# Approximate values from a learned model for possibly hypothetical materials (not calculations)

When orthorhombic Si$_{21}$Te$_4$Se$_8$S$_{30}$ (Ibam, No. 72) (T = 300 K) is calculated with ML-r2SCAN+rVV10, the isotopically pure lattice thermal conductivity is 1.8 W/(m K). When amorphous Se58Mg42 oxynitride with 38% N is calculated with ML-r2SCAN meta-GGA (remark: a learned potential made the glass), the formation energy is -1.5 eV/atom. When orthorhombic TlAsO$_2$ (Pca2$_1$, No. 29) is calculated with ML-r2SCAN+rVV10, the bulk modulus is 21 GPa. When orthorhombic YF$_3$(010) with a cubic Rb$_3$AuO(110) overlayer is calculated with ML-r2SCAN+rVV10 (remark: this method failed a lab check), the work of separation is 0.4 J/m². We ran ML-HSE06 hybrid DFT on Zr on Er's site in ErMoO4F (P21/c) (remark: further charges may be stable; 4f levels left out) and found that its transition level above valence band (+1/0) is 4.1 eV. When orthorhombic Gd$_2$OSe$_2$ (Pnma, No. 62) is calculated with ML-r2SCAN, without spin-orbit coupling, over all directions, the mean electron effective mass is 0.8 electron masses. We ran ML-r2SCAN meta-GGA on trigonal AlMo$_2$N$_5$ (aluminum molybdenum nitride) (P3m1, No. 156) and found that its bulk modulus is 260 GPa. We ran ML-r2SCAN+rVV10 on bilayer MoCu2S4 (remark: this method failed a lab check) and found that its work of separation is 0.28 J/m². When the (107) surface plane of tetragonal FeNi$_8$ intermetallic (I4/mmm, No. 139) is calculated with ML-r2SCAN meta-GGA, the adsorption energy of H by r2SCAN is -0.7 eV. We ran ML-r2SCAN meta-GGA on the (100) surface plane of monoclinic Ca$_3$SeS$_4$ (Pm, No. 6) and found that its surface energy is 0.5 J/m². When substitutional Ge on the S site (GeS) in monoclinic Ag$_2$Al$_2$SeS$_3$ (C2, No. 5) is calculated with ML-HSE06 hybrid DFT (remark: further charges may be stable), the transition level above valence band (0/-1) is 1.8 eV. We ran ML-r2SCAN+rVV10 on trigonal HfS$_2$(0001) with an orthorhombic Co$_2$Si(100) overlayer (remark: this method failed a lab check) and found that its work of separation is 1.7 J/m². When monolayer MoSi2N4 on IrTe2 is calculated with ML-r2SCAN+rVV10 with HSE06 band edges (remark: this method failed a lab check), the electron barrier is 1.4 eV. When MgZn9In2Ir2Pd4 (P-3m1) is calculated with ML-r2SCAN meta-GGA, the plasma frequency is 5.5 eV. When monolayer α-In2Se3 (tetrahedral In down) on Co(0001) is calculated with ML-r2SCAN+rVV10, the unrelaxed work of separation is 2.0 J/m². When the amorphous SiO$_2$/HfO$_2$ interface modified by an oxide layer of 75 at.% Ca and 25 at.% Po on a cation basis is calculated with ML-r2SCAN meta-GGA (remark: a learned potential made the glass; this method failed a lab check; the HfO2 is largely crystalline), the threshold shift is -0.98 V.